Crystal & Symmetry & Case & Method & Remark & Result \\
\hline
Sr(111) on LiYF4(112) (scheelite structure) & - & - & ML-r2SCAN+rVV10 & this method failed a lab check & work of separation 0.52 J/m² \\
F-43m GaAs (100)/Ia-3 Ho2O3 (100) interface & - & - & ML-r2SCAN+rVV10 & this method failed a lab check & work of separation 1.57 J/m² \\
amorphous Te82Sr18 oxide & - & - & ML-r²SCAN & a learned potential made the glass & predicted gap with tail states 2.43 eV \\
CoGa/H-terminated diamond (001) metal-semiconductor junction & - & - & ML-r2SCAN with HSE06 band edges & this method failed a lab check & electron barrier 4.91 eV \\
Sr2O(CN2) & No. 62 & (100) face & ML-r²SCAN & - & ionization potential 4.61 eV \\
C9H9N5O & No. 2 & - & ML-G0W0 with spin-orbit coupling & - & predicted band gap 5.03 eV \\
single-layer MoSi2N4 supported on Nb2CS2 & - & - & ML-r2SCAN+rVV10 & - & unrelaxed work of separation 0.33 J/m² \\
Ru6Mg5Si4 & No. 71 & (112) face & ML-r²SCAN & - & work function 4.16 eV \\
PtSnO4(CO2) & No. 186 & - & ML-HSE06 & - & predicted band gap 3.25 eV \\
KV4Cr12P9S5 & No. 12 & (001) face & ML-RPBE & - & adsorption energy of N by RPBE 1.06 eV \\
Rh & Fm-3m & dilute Ta solute & ML-r²SCAN & - & heat of solution from its element -2.29 eV \\
AlGaN (43.75% Al)/In0.25Al0.4375Ga0.3125N heterojunction (substrate: GaN(0001)) & - & - & ML-HSE06 with spin–orbit coupling & this method failed a lab check & hole barrier from the first layer into the second -0.29 eV \\
Tl2Ta2O(PO4)2 & P21/c & - & ML-r²SCAN & - & shear modulus 28.5 GPa \\
Rb4Li5(BO3)3 & No. 15 & - & ML-r²SCAN & - & static dielectric constant 8.1 \\
crystalline IrNb/a-HfO2 & - & - & ML-r²SCAN & a learned potential made the glass; this method failed a lab check & effective work function 4.19 eV \\
Ra5Ag10HfGe4Se20 & No. 100 & - & ML-r²SCAN & - & formation energy -0.89 eV/atom \\
CoGa2Cl8 & P-3m1 & - & ML-r2SCAN+U+rVV10 & - & electron effective mass 36 m_e \\
amorphous zinc silicon indium oxide (Zn0.67Si0.25In0.08O1.29) & - & - & ML-r2SCAN+rVV10 & a learned potential made the glass & formation energy -2.04 eV/atom \\
In0.5Ga0.5As0.9375P0.0625/AlAs heterojunction (substrate: GaAs(001)) & - & - & ML-HSE06 with spin–orbit coupling & this method failed a lab check & electron barrier from the first layer into the second 0.44 eV \\
BaCu2GePd & C2/m & - & ML-r²SCAN & - & predicted band gap 0.00 eV \\
ZrMnSb4Se2 & No. 1 & - & ML-PBEsol with spin–orbit coupling & - & resistivity at 300 K 96 μΩ cm \\
CaY4Cr5 & No. 123 & - & ML-r²SCAN & - & shear modulus 28.9 GPa \\
Na3VO4·3H2O & No. 146 & - & ML-r²SCAN & - & static dielectric constant 6.7 \\
KNa2PO4 & P21/c & F on O's site & ML-r2SCAN with HSE06 band edges & further charges may be stable & transition level above valence band (+1/0) 4.15 eV \\
Pb26BeS27 & No. 160 & - & ML-r2SCAN and HSE06 & - & electronic permittivity 11.5 \\
SrSi on GaN(10-10) & - & - & ML-r²SCAN & - & interface energy 0.77 J/m² \\
TaAl2 & Pnma & - & ML-r²SCAN & - & mean linear thermal expansion at 300 K 8.5 ppm/K \\
Li solute in hcp Co at 500 K & - & - & ML-r²SCAN & - & free energy of segregation to grain boundaries -0.21 eV \\
a-Si33Sc2.1O56.5N8.4 & - & - & ML-r²SCAN & a learned potential made the glass & formation energy -2.66 eV/atom \\
Er4SnAl12 & No. 229 & (110) face & ML-r²SCAN & - & surface energy 1.12 J/m2 \\
crystalline MoAuN2/a-Al2O3, with 7 O/nm² at the interface & - & - & ML-r²SCAN & a learned potential made the glass; this method failed a lab check & effective work function 5.98 eV \\
amorphous Al63La24Zr13 oxide & - & - & ML-r2SCAN with HSE06's shift & a learned potential made the glass; this method failed a lab check & predicted Tauc gap 5.77 eV \\